Surrogate-model predictions

Crystal  System  Method  Binding energy for (V_{Si}–vanadiumᵢ)¹⁺ from V_{Si}⁰ + vanadiumᵢ¹⁺ (energy released on pairing) [eV]
diamond cubic elemental silicon  pair made of a vanadium interstitial and a lattice vacancy  estimated DFT-HSE06  2.42